Machine-learning estimates, not calculations

Q: What does ML-DFT-HSE06 give for Al on Ca's site next to a vacancy of Ca in CaF2 in Fm-3m (remark: shallow levels aren't counted)?
A: The charge-state transition level (-/3-) under the CBM is 0.19 eV.

Task: estimate the estimated DFT-HSE06 result for a pair made of a N dopant on an O site and a Ge dopant on a Ti site (NO–GeTi) in tetragonal SrTiO3 (remark: shallow levels aren't counted).
Answer: charge-state transition level (7+/5+) under the CBM 2.89 eV

Q: What does ML-predicted DFT-HSE06 give for La on Ga's site next to S on O's site in β-Ga2O3 in C2/m (remark: shallow levels aren't counted)?
A: The charge-state transition level (4+/2+) under the CBM is 2.9 eV.

Q: What does ML-predicted DFT-HSE06 give for a pair made of a N dopant on a S site and a F dopant on a S site (NS–FS) in 2H-WS2 (remark: shallow levels aren't counted)?
A: The charge-state transition level (0/-) under the CBM is 0.25 eV.